Calculated results with some random noise added

Mg on Hf's site next to Ta on Hf's site in HfO2 (Pca21) was studied in approximate hybrid DFT (HSE06) (remark: the host may rearrange around Mg_Hf–Ta_Hf(+2); the host may rearrange around Mg_Hf–Ta_Hf(+1); a lower state of Mg_Hf–Ta_Hf(+2) may be missing), where its E(1+/2+) - E_VBM equals 0.25 eV.

Within approximate hybrid DFT (HSE06), a Ga atom occupying a Si lattice site next to a vanadium atom occupying a Si lattice site in 4H-SiC (P6₃mc) is found to have a binding energy ((Ga_Si–vanadium_Si)²⁻ from Ga_Si¹⁻ + vanadium_Si¹⁻, positive if bound) of -0.5 eV.